Task: estimate the ML-r2SCAN meta-GGA result for a largely disordered YSc/amorphous Al2O3 gate stack (remark: a learned potential made the glass; this method failed a lab check).
Answer: metal gate effective work function 3.28 eV

Task: estimate the ML-r2SCAN+rVV10 result for NaPaO3 (space group P1, No. 1).
Answer: isotope-pure κph at T = 300 K, averaged over directions (BTE, r2SCAN) 3.00 W/m·K

Q: What does ML-r2SCAN+rVV10 give for Sm2Cu2Pt (space group P4/mbm)?
A: The shear elastic modulus is 25.9 GPa.

Task: estimate the ML-r2SCAN+rVV10 result for Na2Ca2SiTe (space group R-3m, No. 166).
Answer: estimated band gap 1.02 eV

Task: estimate the ML-HSE06 hybrid DFT result for a C(O) center in Cs2ThMo3O12 (space group Pnnm, No. 58) (remark: further charges may be stable).
Answer: (-/0) charge transition level above the VBM 3.56 eV

Task: estimate the ML-r2SCAN meta-GGA result for a (0001) slab of Ti2Os3Al (space group P-3m1, No. 164).
Answer: surface energy σ 3.13 J/m2

Task: estimate the ML-r2SCAN with HSE06 band edges result for the interface between LaZn4 and α-Ga2O3(0001) (remark: this method failed a lab check).
Answer: Schottky barrier Φn 0.23 eV

Q: What does ML-r2SCAN meta-GGA give for V5W2Al (space group I4/mmm)?
A: The shear elastic modulus is 83 GPa.

Q: What does ML-r2SCAN meta-GGA give for amorphous Si86Ti14 oxide (remark: a learned potential made the glass)?
A: The ΔEf is -2.94 eV per atom.

Task: estimate the ML-r2SCAN meta-GGA result for a VY/amorphous SiO2 gate stack (remark: a learned potential made the glass; this method failed a lab check).
Answer: metal gate effective work function 3.13 eV

Task: estimate the ML-HSE06 + spin-orbit coupling result for MgSe/Zn0.5625Mg0.4375S0.4375Te0.5625 grown on GaAs(110) (remark: this method failed a lab check).
Answer: Ec(Zn0.5625Mg0.4375S0.4375Te0.5625) - Ec(MgSe) 0.04 eV

Task: estimate the ML-r2SCAN meta-GGA result for amorphous Si74Mo26 oxynitride with 27% N (remark: a learned potential made the glass).
Answer: ΔEf -2.25 eV per atom

Q: What does ML-r2SCAN+D3 give for a-As29Se71 (remark: a learned potential made the glass)?
A: The ΔEf is 0.01 eV per atom.

Q: What does ML-r2SCAN meta-GGA give for Pt7Cu on ZnS(001)?
A: The interfacial energy per unit area (γ_int) is 1.11 J/m2.

Task: estimate the ML-r2SCAN meta-GGA result for PdSc6Se3S2 (space group C2/m, No. 12).
Answer: plasma energy 2.57 eV

Q: What does ML-r2SCAN+rVV10 with HSE06 band edges give for an Al(001) coating on BaO(001)?
A: The Schottky barrier Φn is 0.49 eV.